Formula & Symmetry & Case & Theory & Remark & Result \\
\hline
HgS & P3$_{2}$21 & substitutional Tb on the Hg site, optimal growth conditions for forming the defect & ML-r2SCAN+rVV10 with HSE06 band edges & further charges may be stable & formation energy with Fermi level in mid gap 1.00 eV \\
NaLi2AlS3 & Pnma & Ge on S's site & an ML model of the study of a defect (r2SCAN, against HSE06's band edges) & further charges may be stable & defect's formation energy in mid-gap, under the growth that favours it 2.41 eV \\